ML-r2SCAN predicts that the amorphous HfO2–ReSi interface (remark: a learned potential made the glass; this method failed a lab check) has an effective metal work function of 3.9 eV.
ML-r2SCAN gives the amorphous SiO2–Nb3Hf interface (remark: a learned potential made the glass; this method failed a lab check) an effective metal work function of 3.8 eV.
ML-r2SCAN gives the amorphous ZrO2–largely disordered Mg3Ba interface, interfacial oxygen 4.5 nm⁻² (remark: a learned potential made the glass; this method failed a lab check) an effective metal work function of 3.4 eV.
ML-r2SCAN predicts that Cd on amorphous SiO2 (remark: a learned potential made the glass; this method failed a lab check) has an effective metal work function of 3.8 eV.
ML-r2SCAN gives the amorphous HfSiO4–crystalline IrSc interface, interfacial oxygen 2 nm⁻² (remark: a learned potential made the glass; this method failed a lab check) an effective metal work function of 4.1 eV.
ML-r2SCAN gives Ir3Y on amorphous HfSiO4 (remark: a learned potential made the glass; this method failed a lab check) an effective metal work function of 4.1 eV.
ML-r2SCAN gives the amorphous ZrO2–Cd3Ti interface (remark: a learned potential made the glass; this method failed a lab check) an effective metal work function of 3.8 eV.
ML-r2SCAN gives the amorphous ZrO2–crystalline NbSiC2 interface (remark: a learned potential made the glass; this method failed a lab check) an effective metal work function of 4.2 eV.
ML-r2SCAN predicts that Ni3Pt on amorphous ZrO2 with 2 O/nm² between them (remark: a learned potential made the glass; this method failed a lab check) has an effective metal work function of 4.8 eV.
ML-r2SCAN predicts that the amorphous Al2O3–Nb3Cu interface (remark: a learned potential made the glass; this method failed a lab check) has an effective metal work function of 3.9 eV.
ML-r2SCAN gives the amorphous SiO2–crystalline Al3W interface (remark: a learned potential made the glass; this method failed a lab check) an effective metal work function of 4.0 eV.
ML-r2SCAN predicts that the amorphous HfO2–crystalline W3Sc interface (remark: a learned potential made the glass; this method failed a lab check) has an effective metal work function of 3.7 eV.
ML-r2SCAN gives the amorphous ZrO2–CrCu interface, interfacial oxygen 7 nm⁻² (remark: a learned potential made the glass; this method failed a lab check) an effective metal work function of 4.7 eV.
ML-r2SCAN predicts that the amorphous SiO2–Ta3V interface (remark: a learned potential made the glass; this method failed a lab check) has an effective metal work function of 4.0 eV.
ML-r2SCAN predicts that the amorphous ZrO2–crystalline W3Ru interface, interfacial oxygen 7 nm⁻² (remark: a learned potential made the glass; this method failed a lab check) has an effective metal work function of 4.6 eV.
ML-r2SCAN predicts that RuZr on amorphous HfSiO4 (remark: a learned potential made the glass; this method failed a lab check) has an effective metal work function of 4.0 eV.